compound	space group	functional	phonon free energy at 1000 K [meV per atom]
GeSiS3	P1	ML-r2SCAN	-325
Cu2CdBiSe4	R3m	ML-r2SCAN	-500
SnAlMnO5	C2/m, no. 12	ML-r2SCAN+U	-167
CaP3NOF18	P3, no. 143	ML-r2SCAN	-227
Al2Ru2MgB	P1, no. 1	ML-r2SCAN	-251
MgCs2HF3	Immm, no. 71	ML-r2SCAN	-330
Yb2OSe2	Cmc21	ML-r2SCAN	-418
MgCoB2S5	P-1	ML-r2SCAN+U	-251
TaTiC2	I4/mmm, no. 139	ML-r2SCAN	-176
MnCa2BS5	Cmc21, no. 36	ML-r2SCAN	-314
Ba2CrSbO6	C2/m	ML-r2SCAN	-254
MgBeCaAsP	Cmc21, no. 36	ML-r2SCAN+rVV10	-290